Estimates for ideal, clean interfaces

compound; functional; remark; result
ThO2(110)/Ir(111) interface; estimated r2SCAN+rVV10; this method failed a lab check: a work of adhesion's change between two substrates; work of separation (WoS) 1.35 J/m2
Mo3Ga(110)/BeSiN2(010) stack; estimated r2SCAN+rVV10; this method failed a lab check: work of separation; work of interfacial separation 2.93 J/m2
Sn-terminated CaSnO3(010)/Tl(0001) interface; estimated r2SCAN+rVV10; this method failed a lab check: a work of adhesion's change between two substrates; work of separation (WoS) 0.91 J/m2
Co2MnSi(111)/YGe3(010) stack; estimated r2SCAN+rVV10; -; work of interfacial separation 3.88 J/m2
TmNiSb(110)/CuGaS2(110) stack; estimated r2SCAN+rVV10; -; work of interfacial separation 1.44 J/m2
Ca4P2O(001)/AuI(001) stack; estimated r2SCAN+rVV10; -; work of interfacial separation 0.4 J/m2
Mg(0001)/ZrTe(10-10) stack; estimated r2SCAN+rVV10; -; work of interfacial separation 0.66 J/m2
Pnma LaInO3(100) on Cmcm Sr2Ta2O7(010); estimated r2SCAN+rVV10; -; work of interfacial separation 1.16 J/m2
VH2(111)/rhombohedral Ga2O3(01-12) stack; estimated r2SCAN+rVV10; this method failed a lab check: work of separation; work of interfacial separation 1.65 J/m2
SnO2(100)/W(110) interface; estimated r2SCAN+rVV10; this method failed a lab check: a work of adhesion's change between two substrates; work of separation (WoS) 3.36 J/m2
Pt(111)/YZn(110) stack; estimated r2SCAN+rVV10; -; work of interfacial separation 4.74 J/m2
YGa2(0001)/TaGe2(0001) stack; estimated r2SCAN+rVV10; -; work of interfacial separation 2.76 J/m2